At the ML-r²SCAN with spin–orbit coupling level, Cl10Cs3F8Hg2Na11 (#9) shows a spin-splitting coefficient α for conduction electrons of 0.0714 eV Å.

At the ML-r²SCAN with spin–orbit coupling level, C16H15NS3 (#2) shows a spin-splitting coefficient α for conduction electrons of 0.0000 eV Å.

According to ML-r²SCAN with spin–orbit coupling, In3PS3 (Cm) has a spin-splitting coefficient α for conduction electrons of 0.1213 eV Å.

According to ML-r²SCAN with spin–orbit coupling, FeLi3Sc3Se12TiV2 (#12) has a spin-splitting coefficient α for conduction electrons of 0.0000 eV Å.

At the ML-r²SCAN with spin–orbit coupling level, GaH2O10P3 (#14) shows a spin-splitting coefficient α for conduction electrons of 0.0000 eV Å.

According to ML-r²SCAN with spin–orbit coupling, Br6K2Rb2Sn (#11) has a spin-splitting coefficient α for conduction electrons of 0.0000 eV Å.

According to ML-r²SCAN with spin–orbit coupling, Ba2BiNbO6 (C2/m) has a spin-splitting coefficient α for conduction electrons of 0.0000 eV Å.

At the ML-r²SCAN with spin–orbit coupling level, KMoNbO6 (Imma) shows a spin-splitting coefficient α for conduction electrons of 0.0000 eV Å.

According to ML-r²SCAN with spin–orbit coupling, Ca15Ga2Mg3O23Pd (#2) has a spin-splitting coefficient α for conduction electrons of 0.0000 eV Å.

At the ML-r²SCAN with spin–orbit coupling level, Ba2AgCuPo2F2 (P-4m2) shows a spin-splitting coefficient α for conduction electrons of 0.2089 eV Å.

According to ML-r²SCAN with spin–orbit coupling, hydridosilsesquioxane (#148) has a spin-splitting coefficient α for conduction electrons of 0.0000 eV Å.

At the ML-r²SCAN with spin–orbit coupling level, CdGeI4 (#12) shows a spin-splitting coefficient α for conduction electrons of 0.0000 eV Å.